Estimates for ideal, clean interfaces

estimated r2SCAN+rVV10 predicts that P6/mmm LaCu2(10-10) on Im-3m Li(111) has a work of separation per unit area of 1.98 J/m^2.
estimated r2SCAN+rVV10 gives Ti<sub>6</sub>Ge<sub>5</sub>(011) on a ScPt(110) substrate a work of separation per unit area of 2.36 J/m^2.
estimated r2SCAN+rVV10 predicts that HfRu(110) on a Fe(110) substrate has a work of separation per unit area of 4.38 J/m^2.
estimated r2SCAN+rVV10 predicts that NiSi(001) on a MnBi(10-10) substrate has a work of separation per unit area of 1.73 J/m^2.
estimated r2SCAN+rVV10 gives BaAu<sub>2</sub>P<sub>4</sub>(011) on an OsSb<sub>2</sub>(010) substrate a work of separation per unit area of 1.46 J/m^2.
estimated r2SCAN+rVV10 gives NbC(100) on an Ag<sub>2</sub>MoO<sub>4</sub>(110) substrate (remark: this method failed a lab check: work of separation) a work of separation per unit area of 1.47 J/m^2.
estimated r2SCAN+rVV10 predicts that VB<sub>2</sub>(10-12) on a hexagonal NbN(10-12) substrate has a work of separation per unit area of 6.61 J/m^2.
estimated r2SCAN+rVV10 predicts that fcc Co(111) on a Pd<sub>2</sub>Ge(11-21) substrate has a work of separation per unit area of 3.28 J/m^2.
estimated r2SCAN+rVV10 gives NaRhO<sub>2</sub>(0001) on an Ac<sub>2</sub>O<sub>3</sub>(0001) substrate a work of separation per unit area of 0.51 J/m^2.
estimated r2SCAN+rVV10 gives hexagonal NbN(10-10) on an Ag<sub>3</sub>PS<sub>4</sub>(100) substrate (remark: this method failed a lab check: work of separation) a work of separation per unit area of 0.79 J/m^2.
estimated r2SCAN+rVV10 predicts that Rh(111) on an YCrO<sub>3</sub>(110) substrate (remark: this method failed a lab check: work of separation) has a work of separation per unit area of 1.57 J/m^2.
estimated r2SCAN+rVV10 predicts that CoSi<sub>2</sub>(110) on a TaRuSb(110) substrate (remark: this method failed a lab check: work of separation) has a work of separation per unit area of 3.36 J/m^2.
estimated r2SCAN+rVV10 gives LaZn(100) on a V<sub>3</sub>Ge(100) substrate a work of separation per unit area of 2.95 J/m^2.
estimated r2SCAN+rVV10 gives Mo<sub>2</sub>N(101) on a δ-NbN(100) substrate a work of separation per unit area of 3.67 J/m^2.
estimated r2SCAN+rVV10 gives P42/mnm IrO2(110) on Fm-3m SrS(100) (remark: this method failed a lab check: work of separation) a work of separation per unit area of 1.04 J/m^2.
estimated r2SCAN+rVV10 gives NbRu(101) on a CaTi<sub>2</sub>O<sub>4</sub>(021) substrate a work of separation per unit area of 3.52 J/m^2.
estimated r2SCAN+rVV10 gives YAlO<sub>3</sub>(001) on a Ba<sub>3</sub>SiO<sub>5</sub>(112) substrate a work of separation per unit area of 0.81 J/m^2.
estimated r2SCAN+rVV10 predicts that an Au(111)/SrMoO<sub>4</sub>(112) (scheelite type) stack (remark: this method failed a lab check: a work of adhesion's change between two substrates) has an interface separation energy of 0.53 J/m^2.
estimated r2SCAN+rVV10 predicts that cubic C(110) on a HfS<sub>3</sub>(001) substrate has a work of separation per unit area of 0.67 J/m^2.
estimated r2SCAN+rVV10 predicts that MgCu<sub>2</sub>(110) on a CaSe(100) substrate (remark: this method failed a lab check: work of separation) has a work of separation per unit area of 1.14 J/m^2.
estimated r2SCAN+rVV10 predicts that P6422 TaSi2(10-11) on Pnma BaI2(001) (remark: this method failed a lab check: work of separation) has a work of separation per unit area of 0.51 J/m^2.
estimated r2SCAN+rVV10 gives YAg(110) on a Hf<sub>5</sub>Te<sub>4</sub>(110) substrate a work of separation per unit area of 1.54 J/m^2.
estimated r2SCAN+rVV10 predicts that AgIn<sub>5</sub>Se<sub>8</sub>(001) on a LaOBr(001) substrate has a work of separation per unit area of 0.36 J/m^2.
estimated r2SCAN+rVV10 predicts that TaN(11-20) (P-62m) on a ScPt<sub>3</sub>(100) substrate has a work of separation per unit area of 2.96 J/m^2.